Values estimated by a neural network for real and hypothetical materials (not calculations)

With ML-RPBE, we obtain for Th2As3O (001) in P21/m, no. 11 a RPBE adsorption energy of OH of -0.4 eV. Calculations on Pd2NbIn (103) in P4/mmm, no. 123 with ML-RPBE yield an adsorption energy of atomic hydrogen at the GGA-RPBE level of -0.5 eV. With ML-RPBE, we obtain for Ra3InAs6Pd3Au (110) in Cmc21, no. 36 an adsorption energy of atomic oxygen at the GGA-RPBE level of 0.1 eV. Calculations on Zr6CuAu2 (110) in Fmmm, no. 69 with ML-r²SCAN yield a r²SCAN adsorption energy of OH of -2.5 eV.